Approximate values from a learned model for real and hypothetical materials:

| Crystal | Space group | Case | Method | Migration barrier [eV] |
|---|---|---|---|---|
| TaGa2 | P63/mmc | Ga migration by the vacancy mechanism, path: the easiest | ML-r2SCAN on a learned potential's paths | 0.5 |
| Mn1 Zn1 | C2/m | Va_Mn migration, path: the easiest | ML-r2SCAN on a learned potential's paths | 0.8 |
| Cs3 Ge1 P9 Sn2 | Cmc21 | Va_Sn migration, ion charge: 3, path: the easiest | ML-r2SCAN on a learned potential's paths | 1.2 |
| Sn6SiO8 | P63mc | O migration by the vacancy mechanism, charge: -2, path: the easiest | ML-r2SCAN on a learned potential's paths | 0.8 |
| Gd4Ni3O8 | I4/mmm | Gd migration by the interstitial mechanism, charge: 3, path: the easiest | ML-HSE06 on a learned potential's paths | 3.1 |
| Ca1 P2 Si1 | I-42d | Va_Ca migration, ion charge: 2, path: the easiest | ML-r2SCAN on a learned potential's paths | 0.6 |
| F27 K12 U3 V1 | C2/m | Va_K migration, ion charge: 2, path: the easiest | ML-HSE06 on a learned potential's paths | 0.7 |
| Cr4 Hf9 Te1 | P63/mmc | Va_Te migration, path: the easiest | ML-r2SCAN on a learned potential's paths | 3.0 |